Machine-learning estimates, not calculations

formula, symmetry, case, functional, result
α-quartz SiO2, P3221, complex of Ge in place of one Si atom and interstitial C, ML-predicted HSE06, fixed-charge binding energy for Ge_Si(0) + C_i(+1) → Ge_Si–C_i(+1) 0.28 eV
wurtzite GaN, P63mc, Sn on Ga's site next to interstitial Li, surrogate HSE06, pair binding energy for a Fermi level at mid-gap -0.45 eV
alpha-Al2O3, -, Be in place of one Al atom paired with a N atom occupying an O site, ML-HSE06, charge-conserving binding energy for Be_Al(+1) + N_O(+3) → Be_Al–N_O(+4) 2.56 eV
wurtzite ZnO, -, nearest-neighbour configuration of the Fe_i defect and a single Li atom replacing Zn, surrogate HSE06, E_B (neutral) 3.39 eV
4H-SiC, -, Si on the C site paired with a Li interstitial, estimated HSE06, binding energy associated with Si_C(0) + Li_i(+1) → Si_C–Li_i(+1) 0.36 eV
"Hf0.5Zr0.5O2 in hafnia's polar orthorhombic form, with Hf and Zr in alternate (001) planes", -, Ba on Zr's site next to interstitial Cr, ML-estimated HSE06, charge-neutral pair binding energy 4.78 eV
"SiGe, ordered as zinc blende (the real alloy is random)", -, P_Ge-Sn_Si pair, ML-estimated HSE06, energy released by the reaction P_Ge(+1) + Sn_Si(0) → P_Ge–Sn_Si(+1) 0.19 eV
o-HfO2, Pca21, interstitial C atom adjacent to one Se atom in place of a host O atom, ML-HSE06, energy released by the reaction Se_O(-2) + C_i(-2) → Se_O–C_i(-4) 0.45 eV
A-La2O3, -, Sn on La's site next to Sr on La's site, ML-HSE06, energy released by the reaction Sn_La(-3) + Sr_La(-1) → Sn_La–Sr_La(-4) -0.23 eV
monoclinic ZrO2, P21/c, Ca_Zr-Mg_Zr complex, estimated HSE06, "energy lowering upon pairing, Ca_Zr(-2) + Mg_Zr(-2) → Ca_Zr–Mg_Zr(-4) -0.58 eV"
2H-AlN, -, first-neighbour pair formed by O on the N sublattice and Mo substituting for Al, ML-HSE06, binding energy (positive if they attract) (Mo_Al(+3) + O_N(+1) → Mo_Al–O_N(+4)) -2.22 eV
zinc-blende GaAs, -, La on Ga's site next to W on Ga's site, ML-HSE06, binding energy (positive if they attract) (La_Ga(0) + W_Ga(+2) → La_Ga–W_Ga(+2)) 0.11 eV